Machine-learning estimates, not calculations

According to estimated r2SCAN+rVV10, cubic TiC (100) grown on cubic Ti2C (111) has an ideal work of separation (W_sep) of 4.37 J/m².